ML estimates for possibly hypothetical materials (not calculations):

[ML-DFT (r2SCAN)] Li8Ga4Cu6Mo2W (Amm2): plasma frequency = 2.70 eV
[ML-DFT (r2SCAN)] Sc11Cu4Sn2IrAu (R3m): plasma frequency = 1.59 eV